Approximate values: calculated results with some random noise added.

Next is Mo0.25W0.75Se2 on MoS2 (remark: this method failed a lab check: barrier for holes), where approximate r²SCAN+rVV10 with HSE06 band edges puts the band offset VBM(MoS2) − VBM(Mo0.25W0.75Se2) at -0.4 eV.
If you need the band offset VBM(GaSe) − VBM(Cu2WS4) for a vertical copper tungsten sulfide/gallium selenide heterostructure of monolayers (remark: this method failed a lab check: barrier for holes), approximate r²SCAN+rVV10 with HSE06 band edges gives -0.2 eV.
For WTeSe on HfSe2 (remark: this method failed a lab check: barrier for holes), the band offset VBM(HfSe2) − VBM(WTeSe) at the approximate r²SCAN+rVV10 with HSE06 band edges level of theory is -0.12 eV.
The predicted band offset VBM(BN) − VBM(MgI2) for a vertical magnesium iodide/boron nitride heterostructure of monolayers (remark: this method failed a lab check: barrier for holes), using approximate r²SCAN+rVV10 with HSE06 band edges, is about 0.37 eV.
Checked the approximate r²SCAN+rVV10 with HSE06 band edges band offset VBM(GaSe) − VBM(HfSe3) for a vertical hafnium triselenide/gallium selenide heterostructure of monolayers (remark: this method failed a lab check: barrier for holes) and got about -0.64 eV.
Evaluating the band offset VBM(MoSe2) − VBM(PtSSe) for a vertical PtSSe/molybdenum diselenide heterostructure of monolayers (remark: this method failed a lab check: barrier for holes) with approximate r²SCAN+rVV10 with HSE06 band edges gives 0.48 eV.
Within approximate r²SCAN+rVV10 with HSE06 band edges, the band offset VBM(PbI2) − VBM(BN) for a vertical boron nitride/lead iodide heterostructure of monolayers (remark: this method failed a lab check: barrier for holes) comes to about 0.1 eV.
The band offset VBM(ZrNCl) − VBM(Sb2Te3) for a vertical antimony telluride/zirconium nitride chloride heterostructure of monolayers (remark: this method failed a lab check: barrier for holes), according to approximate r²SCAN+rVV10 with HSE06 band edges, is -2.31 eV.
The entry for HfSe3 on SnS2 (remark: this method failed a lab check: barrier for holes) records the approximate r²SCAN+rVV10 with HSE06 band edges band offset VBM(SnS2) − VBM(HfSe3) as about -1.48 eV.
Checked the approximate r²SCAN+rVV10 with HSE06 band edges band offset VBM(phosphorene) − VBM(PbI2) for a vertical lead iodide/phosphorene heterostructure of monolayers (remark: this method failed a lab check: barrier for holes) and got 1.5 eV.
If approximate r²SCAN+rVV10 with HSE06 band edges is used for PbBi2Te4 on Bi2Te3 (remark: this method failed a lab check: barrier for holes), the resulting band offset VBM(Bi2Te3) − VBM(PbBi2Te4) is about 0.2 eV.
Approximate r²SCAN+rVV10 with HSE06 band edges predicts the band offset VBM(Mo0.5W0.5S2) − VBM(MoSSe) for a vertical MoSSe/W0.5Mo0.5S2 heterostructure of monolayers (remark: this method failed a lab check: barrier for holes) to be -0.2 eV.
Evaluating the band offset VBM(MoSe2) − VBM(HfNI) for a vertical hafnium nitride iodide/molybdenum diselenide heterostructure of monolayers (remark: this method failed a lab check: barrier for holes) with approximate r²SCAN+rVV10 with HSE06 band edges gives -0.26 eV.
Approximate r²SCAN+rVV10 with HSE06 band edges band offset VBM(BiClTe) − VBM(LaOCl) for a vertical lanthanum oxychloride/BiClTe heterostructure of monolayers (remark: this method failed a lab check: barrier for holes): about 2.66 eV.
Question: For a vertical In2Se3-tet/hafnium triselenide heterostructure of monolayers (remark: this method failed a lab check: barrier for holes), what is the band offset VBM(HfSe3) − VBM(In2Se3-tet) in approximate r²SCAN+rVV10 with HSE06 band edges? Answer: 0.30 eV.
